# Neural-network predictions for possibly hypothetical materials (not first-principles results)

When F on O's site in CaMgSi2O6 (C2/c) is calculated with ML-r2SCAN with HSE06 band edges (remark: further charges may be stable), the (+1/0) defect level above the top of the valence band is 5.56 eV.
When tetragonal Nb2SrCsO6 (I-4m2, #119) is calculated with ML-r2SCAN+rVV10, the heat of formation is -2.99 eV per atom.
When orthorhombic C6H4Au2N2Co2 (Ama2, #40) is calculated with ML-r2SCAN and r2SCAN+rVV10, the electronic contribution to the dielectric constant is 5.71.
When monoclinic Zn3Si7Ag6Se12S2 (P21/m, #11) is calculated with ML-HSE06+SOC, the hole eff. mass is 0.64 m_e.
We ran ML-r2SCAN+rVV10 on the triclinic Tl4Y3PrSe8(01-1) surface (P-1, #2) (remark: 4f levels left out) and found that its IP is 4.84 eV.
When BaZnTiSe4 (P4/nbm) is calculated with ML-r2SCAN+rVV10 (remark: without LO-TO splitting), the ω_max(Γ) is 365 cm⁻¹.
When tetragonal PtScSe2 (P4/nmm, #129) is calculated with ML-r2SCAN, quasi-harmonic to first order, the mean linear thermal expansion coefficient at 300 K from r2SCAN is 14.6 ppm/°C.
When the ZnTe0.375S0.625–Al0.9375In0.0625As heterointerface, (001) orientation, at the in-plane lattice constant of InP is calculated with ML-HSE06+SOC (remark: this method failed a lab check), the valence-band offset (first layer minus the second layer) is -0.06 eV.
When CoSiB glass (atomic ratio Co:Si:B = 36:37:27) is calculated with ML-r²SCAN (remark: a learned potential made the glass), the ρ is 5.74 g/cm³.
We ran ML-HSE06 on S on Cu's site in K2CuVSe2S2 (C2) (remark: further charges may be stable) and found that its (+1/0) defect level above the top of the valence band is 0.55 eV.
When tetragonal ZnCuPt4 (P4/mmm, #123) is calculated with ML-PBEsol, the bulk modulus is 239 GPa.
We ran ML-r2SCAN+rVV10 on the Zn(10-10)/PtS2 monolayer contact and found that its ideal work of separation (unrelaxed) is 0.51 J/m2.
We ran ML-r2SCAN with HSE06 band edges on Zr2Ag deposited on GaAs(110) (remark: this method failed a lab check) and found that its n-type Schottky barrier height is 0.52 eV.
When TiAlNi glass (atomic ratio Ti:Al:Ni = 69:24:7) is calculated with ML-r²SCAN (remark: a learned potential made the glass), the ρ is 4.40 g/cm³.
When Na vacancy in NaAlTe2 (Fd-3m) is calculated with ML-r2SCAN+rVV10 with HSE06 band edges (remark: further charges may be stable), the (0/-1) defect level above the top of the valence band is 0.11 eV.
When triclinic Ag18Mn3Rb2Ge2Se17 (P1, #1) is calculated with ML-r2SCAN+rVV10 (remark: without LO-TO splitting), the ω_max(Γ) is 276 cm⁻¹.